Output of a DFT surrogate for materials that may not exist

Q: What does ML-r2SCAN+rVV10 give for the Sb (0001)/Ni₂Si (100) interface (remark: this method failed a lab check)?
A: The work of separation is 1.5 J m-2.

Q: What does ML-r2SCAN+rVV10 give for NbGaW₃S₈ (C222)?
A: The modulus of elasticity in shear is 49 GPa.

Task: estimate the ML-r2SCAN+rVV10 result for BaSr₃AlPdPt₃Au₃ (Pmmn).
Answer: plasma energy ħω_p 3.4 eV

Q: What does ML-r2SCAN with HSE06 band edges give for N on Li's site in Li2B3O4F3 (P212121) (in the growth that favours it most) (remark: further charges may be stable)?
A: The formation energy with the Fermi level at midgap is 4.1 eV.

Q: What does ML-r2SCAN give for the (010) surface of LaTcB4C2 (Pbam)?
A: The work function Φ is 3.4 eV.

Q: What does ML-r2SCAN+rVV10 give for amorphous Hf96Nb4 oxide (remark: a learned potential made the glass)?
A: The dens. is 9.3 g/cc.

Q: What does ML-r2SCAN give for a Mo₃La electrode on a-SiO₂ (remark: a learned potential made the glass; this method failed a lab check)?
A: The EWF is 3.2 eV.

Task: estimate the ML-HSE06 result for a fluorine atom occupying an oxygen lattice site in BaBi₂O₄ (C2/m) (remark: further charges may be stable).
Answer: charge-state transition level (+1/0) referenced to the VBM 3.4 eV

Q: What does ML-HSE06 with spin–orbit coupling give for the interface of In₀.₆₈₇₅Ga₀.₃₁₂₅As₀.₅₆₂₅Sb₀.₄₃₇₅ with InGaP (43.75% In) on a (001) Al₀.₄₃₇₅Ga₀.₅₆₂₅Sb substrate (remark: this method failed a lab check)?
A: The valence band offset of In₀.₆₈₇₅Ga₀.₃₁₂₅As₀.₅₆₂₅Sb₀.₄₃₇₅ with respect to In₀.₄₃₇₅Ga₀.₅₆₂₅P is 0.3 eV.

Q: What does ML-r2SCAN+rVV10 give for the (201) surface of YCu2S3 (C2/m)?
A: The work function Φ is 5.6 eV.

Task: estimate the ML-r2SCAN result for Bi in Ni at 900 K.
Answer: Gibbs free energy of grain boundary segregation -1.1 eV

Q: What does ML-r2SCAN on a learned potential's paths give for selenium vacancy migration in Hg₂PbSeS₂O₁₂ (P-1) (ion charge: 3, path: the easiest)?
A: The barrier height for migration is 1.9 eV.